{"formula": "NiHfS3", "sg": "R-3, #148", "case": "(S_Ni + Ni_S) defect complex, charge: 0", "xc": "ML-r²SCAN+rVV10", "E_f (close antisite pair) [eV]": 4.46}
{"formula": "Y4AsSe3", "sg": "P-3m1, #164", "case": "(01-12) surface", "xc": "ML-RPBE", "N adsorption energy (RPBE) [eV]": 0.13}
{"formula": "amorphous (Nb0.66P0.34)2O5", "xc": "ML-DFT-r2SCAN", "remark": "a learned potential made the glass", "static dielectric constant ε_0": 15.8}
{"formula": "a-Y0.9Ca0.1O1.45–GaN interface", "xc": "ML-r²SCAN with hybrid band edges", "remark": "a learned potential made the glass; this method failed a lab check", "conduction band offset (barrier for electrons) [eV]": 1.36}
{"formula": "Sr5TeS4", "sg": "C2/m", "xc": "ML-r²SCAN+rVV10", "hole effective mass [m₀]": 0.77}
{"formula": "Sr2Nd2O5", "sg": "Cmcm", "xc": "ML-DFT-r2SCAN", "ε_s": 20.3}
{"formula": "RbLi6NbO6", "sg": "R-3m", "xc": "ML-DFT-r2SCAN", "estimated energy gap [eV]": 4.33}
{"formula": "Ni4H", "sg": "Pm-3m, #221", "case": "(111) surface", "xc": "ML-DFT-r2SCAN", "surface energy σ [J m⁻²]": 1.76}
{"formula": "SrCo12O19", "sg": "P63/mmc, #194", "case": "neutral oxygen-site vacancy (V_O), O-rich conditions", "xc": "ML-DFT-r2SCAN", "formation energy E_f [eV]": 3.13}
{"formula": "GaAs/SiGe (Ge content 59.375%) heterojunction, strained to Si0.25Ge0.75 (001)", "xc": "ML-HSE06 + SOC", "remark": "this method failed a lab check", "electron barrier from the first layer into the second layer [eV]": -0.13}
{"formula": "Sr2CuO2Br", "sg": "R-3m, #166", "case": "nitrogen-on-oxygen substitution (N_O)", "xc": "ML-DD-RSH-CAM", "remark": "further charges may be stable", "(+1/0) charge transition level above the VBM [eV]": 1.71}
{"formula": "PdBi2 on c-BN(110)", "xc": "ML-DFT-r2SCAN", "γ_int [J m⁻²]": 3.63}
{"formula": "amorphous Te-Al-Ta-O (cation ratio Te:Al:Ta = 44:35:21)", "xc": "ML-DFT-r2SCAN", "remark": "a learned potential made the glass", "formation energy per atom [eV atom⁻¹]": -2.34}
{"formula": "Zr5Sc4NbN10", "sg": "Cmm2, #35", "xc": "ML-DFT-r2SCAN", "room-temperature resistivity [micro-ohm cm]": 29.0}
{"formula": "Ag2Zn3Al4", "sg": "P3m1", "case": "(11-20) surface", "xc": "ML-DFT-r2SCAN", "surface energy σ [J m⁻²]": 0.75}
{"formula": "Ag3YCl6", "sg": "R-3, #148", "xc": "ML-DFT-r2SCAN", "electron effective mass m* [m₀]": 0.40}
{"formula": "Y9Mn3AgC2S21", "sg": "P21", "xc": "ML-DFT-r2SCAN", "electron effective mass m* [m₀]": 4.6}
{"formula": "manganese", "sg": "Im-3m, #229", "case": "single zirconium impurity atom", "xc": "ML-DFT-r2SCAN", "solution energy referenced to the solute's elemental chemical potential [eV]": 0.33}
{"formula": "YHf3GaO9", "sg": "R-3, #148", "xc": "ML-DFT-r2SCAN", "mean κ_lat at 300 K with no phonon–isotope scattering (r2SCAN phonon BTE) [W m-1 K-1]": 5.1}
{"formula": "half-Heusler DyPtSb", "case": "magnesium-on-antimony substitution (Mg_Sb)", "xc": "ML-DFT-HSE06", "remark": "further charges may be stable; 4f levels left out", "(0/-1) charge transition level above the VBM [eV]": 0.03}
{"formula": "Ti4RuOs3", "sg": "R-3m, #166", "xc": "ML-DFT-r2SCAN", "estimated energy gap [eV]": 0.00}
{"formula": "Fd-3m NdMg2(100) on P-6m2 WN(10-10)", "xc": "ML-r²SCAN+rVV10", "remark": "this method failed a lab check", "work of interfacial separation [J m⁻²]": 2.37}
{"formula": "Pd2Pt2Cu5", "sg": "Cm, #8", "xc": "ML-DFT-r2SCAN", "plasma energy ħω_p [eV]": 4.77}
{"formula": "amorphous germanium-phosphorus-tellurium-selenium (12 at.% Ge, 22 at.% P, 34 at.% Te and 32 at.% Se)", "xc": "ML-r²SCAN with HSE06's shift", "remark": "a learned potential made the glass; this method failed a lab check", "estimated Tauc gap [eV]": 0.95}